Estimates, from a fitted model

compound | ML-estimated direct gap E_g^d [eV]
monoclinic S2Mn9O22 (P2_1) 2.03
thulium zinc copper selenide (TmZnCuSe3) 2.03
Tl6Cd3As2Se9 1.55
Cs-Ga compound CsGa 0.81
europium selenide (EuSe3) 0.91
Cs2HgAuCl7 2.55
cesium iron bismuth bromide (Cs9Fe2Bi6Br31) 2.29
RbCdAsS4 3.13
lanthanum bismuth sulfide (La1.02Bi0.98S3) 1.31
CsSb3Se5 1.36
Ge0.4Sn0.6S 1.38
Ti(WO4)2 (P213) 4.16
Cs2AgBiBr2.61I3.39 2.20
RhZn3P3 1.14
copper silver indium sulfide (Cu0.28Ag0.72In5S8) 1.75
monoclinic PRuSe (C2/c) 1.36